crystal, symmetry, functional, imaginary part of the interband dielectric function at 2 eV
BMo₂, C2/m, ML-r²SCAN, 26.6
InMg₅Rh₄, P4/mmm, ML-r²SCAN, 14.1
Y2AgSc5, Cmcm, ML-r²SCAN, 15.4
Mn₂Sc₄Zn₃, P-3m1, ML-r²SCAN, 13.3